Approximate values: calculated results with some random noise added.

Approximate HSE06 + spin-orbit coupling | Zn0.1875Mg0.8125Se0.6875Te0.3125/Cd0.9375Mg0.0625S0.0625Se0.9375 on Hg0.6875Zn0.3125Se(001) | VBO (Zn₀.₁₈₇₅Mg₀.₈₁₂₅Se₀.₆₈₇₅Te₀.₃₁₂₅ − Cd₀.₉₃₇₅Mg₀.₀₆₂₅S₀.₀₆₂₅Se₀.₉₃₇₅) | about 0.10 eV
For the VBO (AlAs − In₀.₃₇₅Ga₀.₆₂₅As₀.₁₈₇₅P₀.₈₁₂₅) for the AlAs–In₀.₃₇₅Ga₀.₆₂₅As₀.₁₈₇₅P₀.₈₁₂₅ heterointerface, (001) orientation, at the in-plane lattice constant of GaAs, the approximate HSE06 + spin-orbit coupling value is about 0.04 eV.
Approximate HSE06 + spin-orbit coupling | the InₓGa₁₋ₓAs (x = 0.6875)–Al₀.₁₂₅Ga₀.₈₇₅As₀.₄₃₇₅Sb₀.₅₆₂₅ heterointerface, (001) orientation, at the in-plane lattice constant of InP | VBO (In₀.₆₈₇₅Ga₀.₃₁₂₅As − Al₀.₁₂₅Ga₀.₈₇₅As₀.₄₃₇₅Sb₀.₅₆₂₅) | -0.42 eV
The VBO (CdSe₀.₇₅Te₀.₂₅ − MgS₀.₃₇₅Te₀.₆₂₅) for CdSe0.75Te0.25/MgS0.375Te0.625 on CdS0.4375Te0.5625(001), according to approximate HSE06 + spin-orbit coupling, is 0.19 eV.
Entry for NaTa0.75Sb0.25O3/KTa0.75Sb0.25O3 on KTa0.75Sb0.25O3(001): approximate dielectric-dependent hybrid + spin-orbit coupling VBO (NaTa₀.₇₅Sb₀.₂₅O₃ − KTa₀.₇₅Sb₀.₂₅O₃) = -0.11 eV.
The approximate dielectric-dependent hybrid + spin-orbit coupling result for the VBO (β-AlIn₀.₅Ga₀.₅O₃ − β-Al₀.₇₅Ga₁.₂₅O₃) of the β-AlInₓGa₁₋ₓO₃ (x = 0.5)–β-(AlₓGa₁₋ₓ)₂O₃ (x = 0.375) heterointerface, (010) orientation, at the in-plane lattice constant of β-Al₀.₇₅Ga₁.₂₅O₃ (remark: this method failed a lab check: barrier for holes) is about -0.08 eV.
With the approximate HSE06 + spin-orbit coupling functional, the VBO (CdS₀.₄₃₇₅Se₀.₅₆₂₅ − Cd₀.₁₂₅Mg₀.₈₇₅S₀.₂₅Te₀.₇₅) for CdS0.4375Se0.5625/Cd0.125Mg0.875S0.25Te0.75 on GaSb(001) works out to about -0.41 eV.
If you need the VBO (Al₀.₃₁₂₅Ga₀.₆₈₇₅As₀.₄₃₇₅P₀.₅₆₂₅ − In₀.₁₈₇₅Ga₀.₈₁₂₅P) for the Al₀.₃₁₂₅Ga₀.₆₈₇₅As₀.₄₃₇₅P₀.₅₆₂₅–InₓGa₁₋ₓP (x = 0.1875) heterointerface, (001) orientation, at the in-plane lattice constant of In₀.₁₈₇₅Ga₀.₈₁₂₅P, approximate HSE06 + spin-orbit coupling gives about 0.0 eV.
For the Al₀.₆₂₅Ga₀.₃₇₅As₀.₈₇₅Sb₀.₁₂₅–GaAs heterointerface, (001) orientation, at the in-plane lattice constant of GaAs, approximate HSE06 + spin-orbit coupling gives the VBO (Al₀.₆₂₅Ga₀.₃₇₅As₀.₈₇₅Sb₀.₁₂₅ − GaAs) as 0.02 eV.
